Surrogate-model predictions (not calculations)

BaScCuFeO5 (P4mm) by ML-HSE06 → electronic permittivity 4.73
Fr2Cs2MgI6 (P-1) by ML-HSEsol → electronic permittivity 2.98
ZnGa4As4S (R3m) by ML-HSE06, on the structure from r2SCAN → electronic permittivity 9.3
AgGa3Sb2Se2 (P-4m2) by ML-r²SCAN → electronic permittivity by r2SCAN 12.4
K2Hf4Mo3Si3O24 (C2) by ML-r²SCAN → electronic permittivity 3.39
Ti3Te3Se4S8 (C2/m) by ML-r²SCAN → electronic permittivity by r2SCAN 15.8
CaZnSnF6 (P-31c) by ML-r2SCAN+U and HSE06 → electronic permittivity 2.56
Eu7SnSi16O40 (C2) by ML-r²SCAN → electronic permittivity by r2SCAN 3.30
NaMg2InTe4 (I-42m) by ML-r2SCAN+rVV10 and HSE06 → electronic permittivity 5.40
C10H8O6Pb (C2/c) by ML-r²SCAN → electronic permittivity 3.20
ZnMnSe2 (R3m) by ML-r²SCAN → electronic permittivity 6.18
Si2O(O2)3 (R-3m) by ML-HSE06, on the structure from r2SCAN → electronic permittivity in HSE06 2.18
Ac2O3 (actinium oxide) (P-3m1) by ML-r²SCAN → electronic permittivity 4.23
Li4FeRuO6 (C2) by ML-HSE06 → electronic permittivity 4.95
AgTaWO6 (P-31c) by ML-HSE06 → electronic permittivity 4.56
K(NH3)2NH2 (C222_1) by ML-r2SCAN and r2SCAN+rVV10 → electronic permittivity 2.47
Cd2Al2Sn2O9 (Pbcn) by ML-HSE06 → electronic permittivity 3.58
AgSnSeF (P4/nmm) by ML-HSE06 → electronic permittivity 9.1
Y3O3Te (R-3) by ML-r²SCAN → electronic permittivity 7.74
Sr2Sc2O5 (P4/mmm) by ML-r²SCAN → electronic permittivity 3.93
NaClO4·3H2O (P6_3mc) by ML-HSE06 → electronic permittivity 2.11
Tl2(SeO4)3 (Pbcn) by ML-HSE06 → electronic permittivity 2.99
KRbY6Au6S14 (Pmma) by ML-r²SCAN → electronic permittivity by r2SCAN 6.08
Sr2CaZnAs2F2 (P-4m2) by ML-r²SCAN → electronic permittivity by r2SCAN 6.27